{"compound": "amorphous Si0.88Mg0.07Y0.05Ox", "method": "ML-HSE06 hybrid DFT", "remark": "a learned potential made the glass", "estimated gap with tail states [eV]": 5.97}
{"compound": "amorphous La58Si34Y8 oxynitride with 20% N", "method": "ML-r2SCAN meta-GGA", "remark": "a learned potential made the glass", "estimated gap with tail states [eV]": 3.26}
{"compound": "amorphous Si66La34 oxynitride with 31% N", "method": "ML-r2SCAN meta-GGA", "remark": "a learned potential made the glass", "estimated gap with tail states [eV]": 3.33}
{"compound": "amorphous S0.48Sb0.28Ge0.19Ga0.05", "method": "ML-HSE06 hybrid DFT", "remark": "a learned potential made the glass", "estimated gap without tail states [eV]": 1.86}
{"compound": "amorphous Ge31Si16Se53", "method": "ML-r2SCAN+D3", "remark": "a learned potential made the glass", "estimated gap without tail states [eV]": 1.67}
{"compound": "amorphous Si49Sr36Y15 oxide", "method": "ML-HSE06 hybrid DFT", "remark": "a learned potential made the glass", "estimated gap with tail states [eV]": 5.41}
{"compound": "amorphous silicon scandium aluminum magnesium oxynitride (Si0.38Sc0.28Al0.26Mg0.08O1.081N0.38)", "method": "ML-r2SCAN meta-GGA", "remark": "a learned potential made the glass", "estimated gap with tail states [eV]": 3.23}
{"compound": "amorphous S0.65Te0.23Cu0.12", "method": "ML-HSE06 hybrid DFT", "remark": "a learned potential made the glass", "estimated gap without tail states [eV]": 1.78}
{"compound": "amorphous As91Al9 oxynitride with 27% N", "method": "ML-r2SCAN meta-GGA", "remark": "a learned potential made the glass", "estimated gap with tail states [eV]": 2.54}
{"compound": "amorphous S0.64Ge0.23Si0.13", "method": "ML-r2SCAN+D3", "remark": "a learned potential made the glass", "estimated gap without tail states [eV]": 2.41}
{"compound": "amorphous Sb0.3S0.26Te0.25As0.19", "method": "ML-r2SCAN+D3", "remark": "a learned potential made the glass", "estimated gap without tail states [eV]": 1.28}
{"compound": "amorphous S0.53Se0.29Ga0.09Ge0.09", "method": "ML-HSE06 hybrid DFT", "remark": "a learned potential made the glass", "estimated gap without tail states [eV]": 2.34}
{"compound": "amorphous S0.61Sb0.19As0.14Ge0.06", "method": "ML-r2SCAN+D3", "remark": "a learned potential made the glass", "estimated gap without tail states [eV]": 2.05}
{"compound": "amorphous La0.59Al0.31Te0.1O1.55", "method": "ML-HSE06 hybrid DFT", "remark": "a learned potential made the glass", "estimated gap with tail states [eV]": 4.66}
{"compound": "amorphous Bi0.93Ta0.07Ox", "method": "ML-r2SCAN meta-GGA", "remark": "a learned potential made the glass", "estimated gap with tail states [eV]": 2.30}
{"compound": "amorphous Se0.68As0.23Ge0.05Ga0.04", "method": "ML-r2SCAN+D3", "remark": "a learned potential made the glass", "estimated gap without tail states [eV]": 1.64}
{"compound": "amorphous lanthanum silicon oxynitride (La0.5Si0.5O1.524N0.151)", "method": "ML-HSE06 hybrid DFT", "remark": "a learned potential made the glass", "estimated gap with tail states [eV]": 4.93}
{"compound": "amorphous Se0.59As0.2Te0.13Ga0.08", "method": "ML-r2SCAN+D3", "remark": "a learned potential made the glass", "estimated gap without tail states [eV]": 1.35}
{"compound": "amorphous Ti0.57Mg0.24Al0.14La0.05O1.67", "method": "ML-HSE06 hybrid DFT", "remark": "a learned potential made the glass", "estimated gap with tail states [eV]": 4.22}
{"compound": "amorphous As0.64Sb0.17Ge0.13S0.06", "method": "ML-HSE06 hybrid DFT", "remark": "a learned potential made the glass", "estimated gap without tail states [eV]": 1.49}
{"compound": "a-As₄₇S₂₈Te₁₄Ge₁₁", "method": "ML-HSE06 hybrid DFT", "remark": "a learned potential made the glass", "estimated gap without tail states [eV]": 1.87}
{"compound": "amorphous Sb72La18Ta10 oxide", "method": "ML-r2SCAN meta-GGA", "remark": "a learned potential made the glass", "estimated gap with tail states [eV]": 2.82}
{"compound": "amorphous S0.9Ge0.05As0.03La0.02", "method": "ML-HSE06 hybrid DFT", "remark": "a learned potential made the glass", "estimated gap without tail states [eV]": 3.13}
{"compound": "amorphous Ga54Ir46 oxynitride with 18% N", "method": "ML-r2SCAN meta-GGA", "remark": "a learned potential made the glass", "estimated gap with tail states [eV]": 2.38}